Estimates only: a machine-learned model predicted what each named method would give, and no value below is a calculation or measurement. Some random noise has been added.

What does estimated HSE give for the incremental interstitial binding energy of interstitial zinc held at a monovacancy with four As substituted in its first shell in diamond-cubic Ge (Fd-3m) (remark: all defects neutral)? 3.61 eV.
Property: total binding energy (neutral cluster relative to all its separate neutral parts, positive if bound); system: a cluster of three Zn and one Bi substituted next to a vacancy in elemental silicon (Si); estimated HSE value: 7.8 eV.
This section concerns the dopant-decorated vacancy N3V in Ge, whose total complex binding energy (summed formation energies of the neutral constituents minus that of the neutral cluster) in estimated HSE is about 5.2 eV.
The estimated HSE value of the E_bind (neutral defects, energy released on pairing) for the Ta_i–Li_Ge pair in zinc-blende SiGe (modeled as an ordered alloy) is 2.36 eV.
The estimated HSE data give the binding energy (positive if they attract) (between neutral defects) for O_{Si}–Moᵢ in Si (silicon) as 2.24 eV.
The short answer is that the estimated HSE binding energy (positive if they attract) (between neutral defects) for Nb on Ge's site next to interstitial N in zinc-blende SiGe (F-43m, an ordered alloy) is 3.0 eV.
